- Ba4As2O(001) [I4/mmm]/AuSn(0001) [P63/mmc] interface: ML-r2SCAN+rVV10 (remark: this method failed a lab check) W_sep 1.4 J m⁻²
- orthorhombic La4Ni3Ge12 (space group Pmm2), (100) facet: ML-RPBE energy of hydrogen adsorption with the revised Perdew–Burke–Ernzerhof (RPBE) functional -0.2 eV